InFe<sub>3</sub> (Cmmm)
functional: ML-r2SCAN
mean ε2 over 800–2500 nm (interband only, no Drude term): 32.3

Bi<sub>4</sub>NiFeTi<sub>2</sub> (R3)
functional: ML-r2SCAN
mean ε2 over 800–2500 nm (interband only, no Drude term): 36.1

Fe<sub>13</sub>Zn<sub>2</sub>Y<sub>4</sub>LaAs<sub>9</sub> (I-4m2)
functional: ML-r2SCAN
mean ε2 over 800–2500 nm (interband only, no Drude term): 31.0

Rh<sub>7</sub>In<sub>23</sub>ZnHf<sub>17</sub> (Fmmm)
functional: ML-r2SCAN
mean ε2 over 800–2500 nm (interband only, no Drude term): 40.9

Ru<sub>8</sub>Sc<sub>2</sub>Zr<sub>4</sub>Hf<sub>6</sub>Ba<sub>3</sub> (C2/c)
functional: ML-r2SCAN
mean ε2 over 800–2500 nm (interband only, no Drude term): 29.1

Y3V2N6 (I4/mmm)
functional: ML-r2SCAN
mean ε2 over 800–2500 nm (interband only, no Drude term): 4.0

Rh<sub>4</sub>TaZn<sub>3</sub> (Pmma)
functional: ML-r2SCAN
mean ε2 over 800–2500 nm (interband only, no Drude term): 33.6

CuIr<sub>3</sub>La<sub>6</sub> (P2<sub>1</sub>/m)
functional: ML-r2SCAN
mean ε2 over 800–2500 nm (interband only, no Drude term): 37.7